Neural-network predictions:

ML-HSE06 with spin–orbit coupling run on GaAsSb (75% Sb)–In₀.₃₇₅Ga₀.₆₂₅As₀.₅Sb₀.₅ heterointerface on a (001) InAs₀.₃₁₂₅P₀.₆₈₇₅ substrate (remark: this method failed a lab check) finished: electron barrier from the first layer into the second = -0.29 eV
ML-HSE06 with spin–orbit coupling run on In0.125Ga0.875As0.1875P0.8125/AlAs0.75Sb0.25 on GaP(001) (remark: this method failed a lab check) finished: electron barrier from the first layer into the second = -0.62 eV
ML-HSE06 with spin–orbit coupling run on AlGaAs (68.75% Al)–HgZnSe (6.25% Hg) heterointerface on a (110) AlP substrate (remark: this method failed a lab check) finished: electron barrier from the first layer into the second = 0.04 eV
ML-HSE06 with spin–orbit coupling run on InAsP (18.75% P)–AlGaSb (68.75% Al) heterointerface on a (110) AlP₀.₂₅Sb₀.₇₅ substrate (remark: this method failed a lab check) finished: electron barrier from the first layer into the second = 1.03 eV
ML-HSE06 with spin–orbit coupling run on In₀.₀₆₂₅Al₀.₆₈₇₅Ga₀.₂₅N–InGaN (12.5% In) heterointerface on a (0001) AlN substrate (remark: this method failed a lab check) finished: electron barrier from the first layer into the second = -0.98 eV
ML-HSE06 with spin–orbit coupling run on AlAsSb (68.75% Sb)–InGaP (81.25% In) heterointerface on a (001) Al₀.₅₆₂₅Ga₀.₄₃₇₅P substrate (remark: this method failed a lab check) finished: electron barrier from the first layer into the second = 0.27 eV
ML-HSE06 with spin–orbit coupling run on Al₀.₅₆₂₅Ga₀.₄₃₇₅As₀.₈₁₂₅P₀.₁₈₇₅–AlAsP (50% P) heterointerface on a (001) AlP substrate (remark: this method failed a lab check) finished: electron barrier from the first layer into the second = -0.26 eV
ML-HSE06 with spin–orbit coupling run on InAsSb (6.25% Sb)–InAlP (87.5% In) heterointerface on a (001) In₀.₃₇₅Al₀.₆₂₅As substrate (remark: this method failed a lab check) finished: electron barrier from the first layer into the second = 0.66 eV
ML-HSE06 with spin–orbit coupling run on InAlSb (37.5% In)–In₀.₄₃₇₅Al₀.₂₅Ga₀.₃₁₂₅As₀.₁₈₇₅Sb₀.₈₁₂₅ heterointerface on a (001) InP substrate (remark: this method failed a lab check) finished: electron barrier from the first layer into the second = -0.14 eV
ML-HSE06 with spin–orbit coupling run on InAlAs (62.5% In)–HgCdS (62.5% Hg) heterointerface on a (110) In₀.₆₂₅Al₀.₃₇₅As substrate (remark: this method failed a lab check) finished: electron barrier from the first layer into the second = -0.83 eV
ML-HSE06 with spin–orbit coupling run on InGaAs (56.25% In)–InGaSb (31.25% In) heterointerface on a (001) In₀.₃₁₂₅Al₀.₆₈₇₅Sb substrate (remark: this method failed a lab check) finished: electron barrier from the first layer into the second = 0.69 eV
ML-HSE06 with spin–orbit coupling run on SiSn (9.375% Sn)–InGaAs (25% In) heterointerface on a (110) Ge substrate (remark: this method failed a lab check) finished: electron barrier from the first layer into the second = 0.11 eV
ML-HSE06 with spin–orbit coupling run on In₀.₇₅Al₀.₀₆₂₅Ga₀.₁₈₇₅As₀.₆₈₇₅P₀.₃₁₂₅–In₀.₁₈₇₅Al₀.₈₁₂₅As₀.₆₂₅Sb₀.₃₇₅ heterointerface on a (001) InAs substrate (remark: this method failed a lab check) finished: electron barrier from the first layer into the second = 0.90 eV
ML-HSE06 with spin–orbit coupling run on AlSb–Cd₀.₁₂₅Mg₀.₈₇₅Se₀.₉₃₇₅Te₀.₀₆₂₅ heterointerface on a (001) InP substrate (remark: this method failed a lab check) finished: electron barrier from the first layer into the second = -0.26 eV
ML-HSE06 with spin–orbit coupling run on In0.5625Al0.125Ga0.3125As/In0.625Al0.125Ga0.25As0.25Sb0.75 on GaAs(001) (remark: this method failed a lab check) finished: electron barrier from the first layer into the second = 0.14 eV
ML-HSE06 with spin–orbit coupling run on In0.75Ga0.25As0.375P0.625/GaP on AlAs0.0625P0.9375(001) (remark: this method failed a lab check) finished: electron barrier from the first layer into the second = 0.40 eV